A fitted model's guesses for known or invented materials

compound & symmetry & system & functional & migration barrier [eV] \\
\hline
BaIn2Ga8As2P8 & P-1 & In migration by the interstitial mechanism, charge: 3, path: the easiest & ML-r²SCAN on a learned potential's paths & 0.60 \\
Ni3Pd & Pmmn & Ni migration by the interstitial mechanism, path: the easiest & ML-r²SCAN on a learned potential's paths & 0.28 \\
orthorhombic NaMnAlO4 & Pmmn, orthorhombic & sodium vacancy (V_Na) diffusion, ion charge: 2, path: the easiest & ML-r²SCAN on a learned potential's paths & 0.67 \\
MgSiSb2 & I-42d & Mg migration by the interstitial mechanism, charge: 2, path: the easiest & ML-HSE06 on a learned potential's paths & 0.32 \\
tetragonal GaB3As4 & I-42m, tetragonal & boron vacancy (V_B) diffusion, ion charge: 2, path: the easiest & ML-HSE06 on a learned potential's paths & 2.93 \\
LiAl3 & Pm-3m & Al migration by the vacancy mechanism, path: the easiest & ML-r²SCAN on a learned potential's paths & 0.76 \\
tetragonal ZnF2 (zinc(II) fluoride) & I4_1/amd, tetragonal & diffusion of interstitial zinc, ion charge: 2, path: the easiest & ML-HSE06 on a learned potential's paths & 0.42 \\
trigonal Gd2O2(SiN2) & P-3m1, trigonal & oxygen vacancy (V_O) diffusion, ion charge: -2, path: the easiest & ML-HSE06 on a learned potential's paths & 0.78 \\
AgCo4Ge12 & Im-3 & Ge migration by the interstitial mechanism, path: the easiest & ML-r²SCAN on a learned potential's paths & 0.47 \\
hexagonal Nb5O6 & P6_3/mcm, hexagonal & oxygen vacancy (V_O) diffusion, path: the easiest & ML-r²SCAN on a learned potential's paths & 2.53 \\
orthorhombic BaDyAgPo3 & Cmcm, orthorhombic & silver vacancy (V_Ag) diffusion, ion charge: 1, path: the easiest & ML-r²SCAN+rVV10 on a learned potential's paths & 1.21 \\
monoclinic Ba2Nb2O7 & C2/m, monoclinic & barium vacancy (V_Ba) diffusion, ion charge: 1, path: the easiest & ML-r²SCAN on a learned potential's paths & 0.96 \\